These calculated values have been blurred a little, so none is exact.

In the case of the complex formed by Li on the Ga site and Sc on the Ga site in GaN, the minimum energy found with respect to the nearest pair for charge -2 and defect–defect distance 4.5 Å from approximate r2SCAN meta-GGA is about 0.32 eV.
The approximate r2SCAN meta-GGA prediction for the minimum energy found with respect to the nearest pair for charge -2 and defect–defect distance 4.62 Å of the complex formed by N on the O site and Y on the Zr site in HfZrO4 (Pc, alloy in an ordered configuration) is about -0.21 eV.
The approximate r2SCAN meta-GGA value of the minimum energy found with respect to the nearest pair for charge 0 and defect–defect distance 4.59 Å for the complex formed by Hf on the La site and N on the O site in A-La2O3 is 0.39 eV.
The approximate r2SCAN meta-GGA data give the minimum energy found with respect to the nearest pair for charge -1 and defect–defect distance 4.94 Å for the complex formed by N on the O site and Ti on the Zr site in monoclinic ZrO2 as about 0.01 eV.
If approximate r2SCAN meta-GGA is used for the complex formed by C on the O site and N on the O site in HfZrO4 (Pc, alloy in an ordered configuration) (remark: a level of C_O–N_O may be missing), the resulting minimum energy found with respect to the nearest pair for charge -3 and defect–defect distance 3.84 Å is 0.1 eV.
The approximate r2SCAN meta-GGA prediction for the minimum energy found with respect to the nearest pair for charge +1 and defect–defect distance 3.85 Å of the complex formed by a substitutional N atom and a substitutional Sn atom in Si is 0.5 eV.
What does approximate r2SCAN meta-GGA give for the minimum energy found with respect to the nearest pair for charge 0 and defect–defect distance 4.4 Å of Cl on O's site next to Mg on Ga's site in beta-Ga2O3 (C2/m)? about 0.39 eV.
The approximate r2SCAN meta-GGA value of the minimum energy found with respect to the nearest pair for charge -2 and defect–defect distance 5.36 Å for Ca on La's site next to Ca on La's site in rhombohedral LaAlO3 (R-3c) is -0.1 eV.
